Estimated by a model fitted to DFT

| Crystal | Method | Remark | Work of separation per unit area [J/m2] |
|---|---|---|---|
| orthorhombic Nb2B3 (010)/cubic CdTe (100) stack | ML-r²SCAN+rVV10 | this method failed a lab check: work of separation | 2.1 |
| cubic TaN (100)/tetragonal Ba2Nb5O9 (001) stack | ML-r²SCAN+rVV10 | - | 1.4 |
| I4/m Ta4N5(001) on R-3m B(01-12) | ML-r²SCAN+rVV10 | this method failed a lab check: work of separation | 3 |
| Im-3m Ta(110) on P21/m ZrTe3(001) | ML-r²SCAN+rVV10 | - | 2.1 |
| R-3m LiPb(10-11) on Pm-3n Mo3Si(110) | ML-r²SCAN+rVV10 | - | 2.6 |
| hexagonal MoC (11-20)/rhombohedral GaF3 (10-14) stack | ML-r²SCAN+rVV10 | this method failed a lab check: work of separation | 1.8 |
| Pm-3m BaMoO3(100) on Fm-3m NaF(100) | ML-r²SCAN+rVV10 | this method failed a lab check: work of separation | 0.8 |
| orthorhombic Si2N2O (010)/trigonal Se (10-10) stack | ML-r²SCAN+rVV10 | - | 0.6 |
| cubic Ar (111)/rhombohedral BaSnF6 (11-20) stack | ML-r²SCAN+rVV10 | - | 0.1 |
| CsCl-type PrCd (111)/tetragonal W5Si3 (101) stack | ML-r²SCAN+rVV10 | - | 3.2 |
| α-Ga (100)/AuCu3-type TmIn3 (100) stack | ML-r²SCAN+rVV10 | - | 1.7 |
| cubic SrPd2 (100)/stannite Ag2ZnSnS4 (001) stack | ML-r²SCAN+rVV10 | this method failed a lab check: work of separation | 2 |